ML-r2SCAN gives orthorhombic Sr<sub>3</sub>Y<sub>3</sub>Ge<sub>4</sub> (No. 38) an estimated E<sub>g</sub> of 0.00 eV.

ML-r2SCAN+U predicts that monoclinic PbCo<sub>2</sub>Mn<sub>2</sub>O<sub>8</sub> (No. 12) has a B<sub>0</sub> of 115 GPa.

ML-HSE06 gives non-crystalline Al<sub>0.59</sub>Mg<sub>0.27</sub>Te<sub>0.14</sub>O<sub>1.435</sub> (remark: a learned potential made the glass) an estimated E<sub>g</sub> including tail states of 4.46 eV.

ML-r2SCAN+rVV10 predicts that triclinic C<sub>6</sub>H<sub>10</sub>Cu<sub>4</sub>I<sub>4</sub>N<sub>8</sub>P<sub>2</sub> (No. 2) has an effective mass of a hole (m*<sub>h</sub>) of 7.4 m₀.

ML-r2SCAN predicts that monoclinic AlGa<sub>9</sub>Cu<sub>4</sub>PdO<sub>23</sub> (No. 13) has an estimated E<sub>g</sub> of 0.58 eV.

ML-r2SCAN gives orthorhombic Ca<sub>6</sub>UGe<sub>7</sub>Pd<sub>3</sub> (No. 65) a B<sub>0</sub> of 66 GPa.

ML-r2SCAN+rVV10 gives non-crystalline Sn<sub>0.47</sub>Ga<sub>0.26</sub>Si<sub>0.19</sub>In<sub>0.08</sub>O<sub>1.83</sub> (remark: a learned potential made the glass) a formation energy E<sub>f</sub> of -2.02 eV/atom.

ML-HSE06 predicts that rhombohedral Ba<sub>4</sub>YOs<sub>2</sub>O<sub>12</sub> (No. 166) has an estimated E<sub>g</sub> of 0.20 eV.

ML-r2SCAN with HSE06 band edges predicts that the interface between CuGa<sub>2</sub> and gallium antimonide (110) (remark: this method failed a lab check) has an electron injection barrier of 0.46 eV.

ML-r2SCAN+rVV10 gives amorphous Ni73Nb16Si11 oxide (remark: a learned potential made the glass) a mass density (ρ) of 4.98 g cm⁻³.

ML-r2SCAN+rVV10 gives the (130) face of orthorhombic Ba<sub>2</sub>MnAs<sub>2</sub> (No. 72) (from the bulk band edges) an IP of 2.50 eV.

ML-RPBE gives the (0001) face of rhombohedral Pt<sub>6</sub>Au<sub>3</sub>Mg (No. 166) a ΔE<sub>ads</sub>(OH) at the RPBE level of 1.29 eV.

ML-r2SCAN gives non-crystalline Ta<sub>0.39</sub>Zr<sub>0.3</sub>Bi<sub>0.24</sub>Ga<sub>0.07</sub>O<sub>2.04</sub> (remark: a learned potential made the glass) a static dielectric constant of 22.1.

ML-r2SCAN+rVV10 predicts that rhombohedral cadmium cyanamide (01-12)/tetragonal AlGaAs<sub>2</sub>(100) [zincblende (110)] (remark: this method failed a lab check) has a work of separation of 0.96 J m⁻².

an ML model of a dielectric-dependent hybrid + spin-orbit coupling gives the Ba<sub>0.5</sub>Pb<sub>0.5</sub>TiO<sub>3</sub>–lead metastannate heterointerface, pseudomorphic on SrSnO<sub>3</sub>(001) (remark: this method failed a lab check) a barrier height for holes going from Ba<sub>0.5</sub>Pb<sub>0.5</sub>TiO<sub>3</sub> to PbSnO<sub>3</sub> of 0.24 eV.

ML-r2SCAN predicts that cubic ScHO (No. 216) has an effective mass of a hole (m*<sub>h</sub>) of 1.16 m₀.